{"compound": "(111)-oriented NiTiBC surface", "space_group": "P4/nmm", "method": "an ML model of the study of adsorption in HSE06+D4 (starting from r2SCAN's structures)", "HSE06+D4 adsorption energy of hydrogen [eV]": -0.72}
{"compound": "(001)-oriented IrTiO₄ surface", "space_group": "Cmmm", "method": "ML-RPBE", "adsorption energy of OOH calculated with the RPBE functional [eV]": 3.61}
{"compound": "(001)-oriented Ni₅B₂P surface", "space_group": "I4/mcm", "method": "ML-r2SCAN meta-GGA", "S adsorption energy (r2SCAN) [eV]": -1.57}
{"compound": "(010)-oriented Al₂MgN₃ surface", "space_group": "Pnma", "method": "ML-RPBE", "O adsorption energy (RPBE) [eV]": 0.66}